Within ML-r²SCAN, Ge7Pt5 in P2 is found to have a Debye characteristic temperature of 278 K.

Pt3Rh3Zr2 in Pmmm was studied in ML-r²SCAN, where its Debye characteristic temperature equals 391 K.

GaNi14As in C2/m was studied in ML-r²SCAN, where its Debye characteristic temperature equals 463 K.

Zn4Ag4Pt in I4/mmm was studied in ML-r²SCAN, where its Debye characteristic temperature equals 225 K.

Within ML-r²SCAN, MgIn2CoIr2Zr3 in Amm2 is found to have a Debye characteristic temperature of 297 K.

Pt2MgZnSr in I4mm was studied in ML-r²SCAN, where its Debye characteristic temperature equals 230 K.

Within ML-r²SCAN, CuPd2La in Pnma is found to have a Debye characteristic temperature of 224 K.

Within ML-r²SCAN, CrAg3Se4 in P-43m is found to have a Debye characteristic temperature of 109 K.